# Predictions of a model fitted to DFT (not first-principles results)

compound & space group & system & functional & remark & result \\
\hline
CeN$_2$As$_2$ & P4/nmm, #129 & - & ML-r²SCAN & - & K$_0$ 95 GPa \\
Fe3Pd13 & Amm2 & - & ML-r²SCAN & - & unscreened plasma frequency 4.85 eV \\
rhombohedral CuAlO$_2$ (01$\bar{1}$2) deposited on mullite-type Bi$_2$Al$_4$O$_9$ (010) & - & - & ML-r2SCAN+rVV10 with HSE06 band edges & - & VBO (CuAlO$_2$ − Bi$_2$Al$_4$O$_9$) 1.38 eV \\
La$_3$Y$_4$Mg$_{21}$Zr$_6$ & P6/mmm, #191 & - & ML-r²SCAN & - & intrinsic resistivity at 300 K 87 μΩ-cm \\
RuBa$_9$ & P4/mmm, #123 & - & ML-r²SCAN & - & intrinsic resistivity at 300 K 62 μΩ-cm \\
a-Al-Si-Y-O-N (cation ratio Al:Si:Y = 42:32:26, N/(N+O) = 0.23) & - & - & ML-r²SCAN & a learned potential made the glass & formation energy -2.77 eV/atom \\
NiAl on Si(110), with segregated Zr & - & - & ML-r²SCAN & - & interfacial energy 0.67 J/m2 \\
P4bm Ba2TiSi2O8(100) on P-1 HfZrO4(001) [baddeleyite (001)] & - & - & ML-r2SCAN+rVV10 with HSE06 band edges & - & VBO (Ba$_2$TiSi$_2$O$_8$ − HfZrO$_4$) -0.72 eV \\
amorphous Si64Ca36 oxynitride with 8% N & - & - & ML-r2SCAN+rVV10 & a learned potential made the glass & modulus of elasticity 77 GPa \\
(001)-oriented Tb$_2$Cu$_5$Si$_2$ surface & P4/mmm, #123 & - & ML-r²SCAN & - & surface energy 1.45 J/m2 \\
film of Be$_3$Ti on ZrO$_2$ & - & - & ML-r²SCAN & a learned potential made the glass; this method failed a lab check & Φ$_m$,eff 3.82 eV \\
a-Si–As–Sb–Se (6 at.% Si, 14 at.% As, 49 at.% Sb and 31 at.% Se) & - & - & ML-r2SCAN+D3 & a learned potential made the glass & estimated electronic band gap ignoring tail states 1.15 eV \\
copper containing dissolved gold at 900 kelvin & - & - & ML-r²SCAN & - & Gibbs free energy of grain boundary segregation -0.32 eV \\
crystalline Zn3V on amorphous Al2O3 with 4.5 O/nm² between them & - & - & ML-r²SCAN & a learned potential made the glass; this method failed a lab check & Φ$_m$,eff 4.68 eV \\
(10$\bar{1}$0)-oriented Zr$_3$PbC$_2$ MAX phase surface & - & - & ML-r²SCAN & - & work function φ 3.51 eV \\
(100)-oriented LiNdTi$_2$O$_6$ surface & C2, #5 & - & ML-r2SCAN+rVV10 & 4f levels left out & VBM depth below vacuum 6.42 eV \\
Zn2CMo4P8 & P2/m & - & ML-r²SCAN & - & K$_0$ 162 GPa \\
(114)-oriented Sc$_3$TlO surface & I4/mcm, #140 & - & ML-r2SCAN+rVV10 & - & surface energy 1.56 J/m2 \\
(110)-oriented C$_8$H$_9$N$_3$O$_2$S$_2$ surface & P$\bar{1}$, #2 & from the bulk band edges & ML-HSE & - & VBM depth below vacuum 6.03 eV \\
Li2SnGeS4 & Pmn21 & (010) surface, from the bulk band edges & ML-HSE & - & VBM depth below vacuum 5.86 eV \\
(100)-oriented Cu$_3$InTe$_4$ surface & P$\bar{4}$m2, #115 & - & ML-r2SCAN+rVV10 & - & work function φ 5.16 eV \\
(100)-oriented MnBi$_2$Ta$_2$O$_9$ surface & Cmc2$_1$, #36 & - & ML-r²SCAN & - & VBM depth below vacuum 6.27 eV \\
Li$_2$CdSnSe$_2$Te$_2$ & Fmm2, #42 & tin vacancy & ML-HSE & further charges may be stable & (+1/0) donor level above the valence band 0.78 eV \\
YNbCo$_2$Sb$_2$ & P$\bar{4}$m2, #115 & - & ML-r2SCAN+rVV10 & without LO-TO splitting & ω$_{max}$(Γ) 262 cm⁻¹ \\
Fe (110) deposited on Ta$_2$Si (101) (CuAl2 type) & - & - & ML-r2SCAN+rVV10 & this method failed a lab check & reversible work per unit area to separate the interface into two free surfaces 4.51 J/m2 \\
Ta$_2$NbBi$_3$O$_{12}$ & P$\bar{1}$, #2 & - & ML-r²SCAN & - & conduction-band effective mass 1.79 m_e \\
trigonal PtSe$_2$ (0001) on top of hexagonal Pt$_2$B (0001) & - & - & ML-r2SCAN+rVV10 & this method failed a lab check & work per unit area to separate the interface into two free surfaces 1.63 J/m2 \\
film of crystalline Nb$_3$W on HfO$_2$, with 2 interfacial O atoms per nm² & - & - & ML-r²SCAN & a learned potential made the glass & unrelaxed W$_{ad}$ 3.21 J/m2 \\
ReIn$_3$ & I$\bar{4}$2d, #122 & - & ML-r²SCAN & - & elastic shear modulus 40.0 GPa \\
a-Mn–C (42 at.% Mn and 58 at.% C, mass density 1.587 g cm⁻³) & - & - & ML-r2SCAN+rVV10 & a learned potential made the glass & modulus of elasticity 114 GPa \\
β-Al0.25In0.5Ga1.25O3/β-Al0.75In0.5Ga0.75O3 on β-Al1.25In0.25Ga0.5O3(001) & - & - & an ML model of a dielectric-dependent hybrid + spin-orbit coupling & this method failed a lab check & CBO (β-Al$_{0.75}$In$_{0.5}$Ga$_{0.75}$O$_3$ − β-Al$_{0.25}$In$_{0.5}$Ga$_{1.25}$O$_3$) 0.24 eV \\
Rb2Pt3S4 & Fmmm & - & ML-r2SCAN+rVV10 & - & estimated electronic band gap 1.57 eV \\